YPtNbO6 (Pna21), I on O's site by ML-HSE06 hybrid DFT (remark: further charges may be stable) -> ε(+/0) − Ev 2.24 eV
interface between crystalline AlTc and hafnium oxide, with 2 interfacial O atoms per nm² by ML-r2SCAN meta-GGA (remark: a learned potential made the glass; this method failed a lab check) -> effective work function (EWF) 4.24 eV
Rh2GaAs (P21), neutral Ga vacancy, Ga-rich by ML-r2SCAN meta-GGA -> formation energy 2.02 eV
ML tin diselenide contacted by cobalt(10-10) by ML-r2SCAN+rVV10 -> unrelaxed work of adhesion 4.91 J/m²
trigonal Se14Si2Y6Zn (P3) by ML-r2SCAN meta-GGA -> εs 18.6
V3Pt/silicon(001), with La segregation by ML-r2SCAN meta-GGA -> interface energy E_int 0.47 J/m²
Hf2Ni/SiGe(110) by ML-r2SCAN with HSE06 band edges (remark: this method failed a lab check) -> electron injection barrier 0.57 eV
orthorhombic Cu2MgY4Zr (Cmmm) by ML-r2SCAN meta-GGA -> estimated band gap Eg 0.00 eV
orthorhombic ordered Ba0.5Sr4Ca0.5Si2Se4 (Pmn21) by ML-r2SCAN meta-GGA -> estimated band gap Eg 1.32 eV
Ba2NbCoNi2 (Fd-3m), (331) surface by ML-r2SCAN meta-GGA -> E_vac − EF 2.29 eV
Ag2ZnSiS4(010) on a copper(111) substrate by ML-r2SCAN+rVV10 (remark: this method failed a lab check) -> work of separation per unit area 1.30 J/m²
pyrite-type N2Si, evaluated at temperature T = 300 K by ML-r2SCAN meta-GGA -> lattice thermal conductivity κl in the absence of isotopic disorder 223 W/(m K)
tetragonal AuNi7O44Ru7Sr15 (P-42m) by ML-HSE06 hybrid DFT -> estimated band gap Eg 0.00 eV
iron(110) coating on tantalum hemicarbide (01−12) by ML-r2SCAN+rVV10 (remark: this method failed a lab check) -> interface separation energy 3.95 J/m²
triclinic GaInP2Si (P-1) by ML-r2SCANh -> εs 13.4
SrNbO3(010) contact on strontium sulfide (100) by ML-r2SCAN+rVV10 with HSE06 band edges (remark: this method failed a lab check) -> electron injection barrier 0.58 eV
amorphous GeTeSe (atomic ratio Ge:Te:Se = 9:33:58) by ML-r2SCAN+rVV10 (remark: a learned potential made the glass) -> Young's modulus 15.7 GPa
amorphous SiO2/HfO2 interface modified by an oxide layer of 50 at.% Mo and 50 at.% Tm on a cation basis by ML-r2SCAN meta-GGA (remark: a learned potential made the glass; this method failed a lab check; the HfO2 is largely crystalline) -> Vth shift -0.130 V
CuRhSn4 (P4/mmm) by ML-r2SCAN meta-GGA -> intrinsic resistivity at 300 K 15.6 μΩ·cm
hafnium digermanide (001) on a boron phosphide (110) substrate by ML-r2SCAN+rVV10 (remark: this method failed a lab check) -> work of separation per unit area 1.75 J/m²
In0.1875Ga0.8125As0.6875Sb0.3125/Cd0.4375Mg0.5625Se on InP(001) by ML-HSE06 with spin–orbit coupling (remark: this method failed a lab check) -> band offset CBM(Cd0.4375Mg0.5625Se) − CBM(In0.1875Ga0.8125As0.6875Sb0.3125) 0.25 eV
amorphous GeSe (atomic ratio Ge:Se = 57:43) by ML-r2SCAN+rVV10 (remark: a learned potential made the glass) -> density ρ 4.85 g/cm³
TiTaW3 (Cm) by ML-r2SCAN meta-GGA -> unscreened plasma frequency 5.06 eV
hexagonal Al5Nb3O12 (P63/m) by ML-r2SCAN meta-GGA -> estimated band gap Eg 1.57 eV
amorphous Bi36.7Zr2.8O60.6 by ML-r2SCAN with HSE06's shift (remark: a learned potential made the glass; this method failed a lab check) -> estimated E_Tauc 2.99 eV
silicon channel with a SixHf1−xO2 (x = 0.7) dielectric by ML-r2SCAN with hybrid band edges (remark: a learned potential made the glass; this method failed a lab check) -> conduction-edge offset (Si0.7Hf0.3O2 relative to Si) 2.44 eV
lanthanum monosulfide/aluminum antimonide (110) by ML-r2SCAN meta-GGA -> interface energy E_int 0.45 J/m²
TiCo2/N-terminated diamond(001) by ML-r2SCAN meta-GGA -> interface energy E_int 2.38 J/m²
rhombohedral Al3IrOs3Zn (R-3m) by ML-r2SCAN meta-GGA -> bulk modulus B0 251 GPa
triclinic ordered Mg0.75Zn0.25Cu2Te3 (P1) by ML-HSEsol -> estimated band gap Eg 0.00 eV
CdS1−xTex (x = 0.25)/Hg0.5625Zn0.4375S0.6875Se0.3125 interface on GaAs(001) by ML-HSE06 with spin–orbit coupling (remark: this method failed a lab check) -> band offset CBM(Hg0.5625Zn0.4375S0.6875Se0.3125) − CBM(CdS0.75Te0.25) -0.49 eV
orthorhombic La6STe2(010) slab (Pmm2) by ML-r2SCAN meta-GGA -> E_vac − EF 2.81 eV